Estimates for ideal, clean interfaces

When gallium (100) [Cmce] grown on silicon ditelluride (0001) [P-3m1] is calculated with surrogate r2SCAN+rVV10, the work of separation is 0.59 J/m².

We ran surrogate r2SCAN+rVV10 on cobalt (110) [Fm-3m] grown on cobalt distannide (100) [I4/mcm] and found that its work of separation is 2.81 J/m².

We ran surrogate r2SCAN+rVV10 on Fd-3m YPt2(100) on P63/mmc Er(10-10) and found that its work of separation is 3.67 J/m².

We ran surrogate r2SCAN+rVV10 on P63/mmc Ho(0001) on Pa-3 PdSb2(111) and found that its work of separation is 3.28 J/m².

We ran surrogate r2SCAN+rVV10 on zirconium trialuminide (101) [I4/mmm] grown on strontium fluoride (110) [Fm-3m] (remark: this method failed a lab check: work of separation) and found that its work of separation is 0.58 J/m².

We ran surrogate r2SCAN+rVV10 on tungsten mononitride (10-10) [P-6m2] grown on BaCu₂O₂ (100) [I4₁/amd] (remark: this method failed a lab check: work of separation) and found that its work of separation is 0.95 J/m².

When I41md TaAs(001) on Fm-3m Co2FeAl(100) is calculated with surrogate r2SCAN+rVV10, the work of separation is 2.78 J/m².

We ran surrogate r2SCAN+rVV10 on hafnium (0001) [P6₃/mmc] grown on RbLuO₂ (10-14) [R-3m] (remark: this method failed a lab check: work of separation) and found that its work of separation is 1.17 J/m².

We ran surrogate r2SCAN+rVV10 on technetium (0001) [P6₃/mmc] grown on tantalum nitride (10-10) [P-6m2] and found that its work of separation is 3.28 J/m².

When ScPt₃ (100) [Pm-3m] grown on lutetium (0001) [P6₃/mmc] is calculated with surrogate r2SCAN+rVV10, the work of separation is 5.14 J/m².

When V₃Sb (100) [Pm-3n] grown on neodymium orthoborate (101) [Pnma] is calculated with surrogate r2SCAN+rVV10 (remark: this method failed a lab check: work of separation), the work of separation is 1.64 J/m².

We ran surrogate r2SCAN+rVV10 on P63/mmc RhTe(10-11) on I41/amd ScVO4(100) (remark: this method failed a lab check: work of separation) and found that its work of separation is 0.4 J/m².